Estimates for ideal, clean interfaces

ML-predicted r2SCAN+rVV10 gives Cu<sub>3</sub>Sn (001) on HfW<sub>2</sub> (100) a work of separation of 3.6 J m⁻².

ML-predicted r2SCAN+rVV10 predicts that Ru (10-11) on Sb (0001) has a work of separation of 2.62 J m⁻².

ML-predicted r2SCAN+rVV10 predicts that K<sub>2</sub>Te (110) on SrZnO<sub>2</sub> (001) has a work of separation of 0.91 J m⁻².

ML-predicted r2SCAN+rVV10 predicts that Fe (110) on β-W (111) has a work of separation of 5.2 J m⁻².

ML-predicted r2SCAN+rVV10 gives P63/mmc La(0001) on Im-3m W(100) a work of separation of 3.48 J m⁻².

ML-predicted r2SCAN+rVV10 predicts that TiAl (101) on LiGaO<sub>2</sub> (010) (remark: this method failed a lab check: a work of adhesion's change between two substrates) has a work of separation of 2.32 J m⁻².

ML-predicted r2SCAN+rVV10 predicts that MgPd (111) on K<sub>3</sub>OI (100) (remark: this method failed a lab check: work of separation) has a work of separation of 1.27 J m⁻².

ML-predicted r2SCAN+rVV10 gives Ni (111) on Mo<sub>5</sub>Si<sub>3</sub> (100) a work of separation of 4.54 J m⁻².

ML-predicted r2SCAN+rVV10 gives NbIr<sub>3</sub> (111) on HgF<sub>2</sub> (110) (remark: this method failed a lab check: work of separation) a work of separation of 2.8 J m⁻².

ML-predicted r2SCAN+rVV10 predicts that YSb (100) on LuS (100) has a work of separation of 0.78 J m⁻².

ML-predicted r2SCAN+rVV10 predicts that MoC (10-10) on B<sub>13</sub>C<sub>2</sub> (0001) has a work of separation of 4.61 J m⁻².

ML-predicted r2SCAN+rVV10 predicts that YGe<sub>3</sub> (010) on Ti<sub>2</sub>AlC (0001) has a work of separation of 4.09 J m⁻².

ML-predicted r2SCAN+rVV10 predicts that Rh (100) on TaIr<sub>3</sub> (111) has a work of separation of 5.33 J m⁻².

ML-predicted r2SCAN+rVV10 predicts that Au (100) on BaZnO<sub>2</sub> (10-10) (remark: this method failed a lab check: work of separation) has a work of separation of 1.16 J m⁻².

ML-predicted r2SCAN+rVV10 predicts that AuSn (10-11) on Ta<sub>2</sub>O<sub>5</sub> (111) (remark: this method failed a lab check: work of separation) has a work of separation of 0.72 J m⁻².

ML-predicted r2SCAN+rVV10 predicts that ZrSi<sub>2</sub> (010) on ZnGa<sub>2</sub>S<sub>4</sub> (100) (remark: this method failed a lab check: work of separation) has a work of separation of 1.8 J m⁻².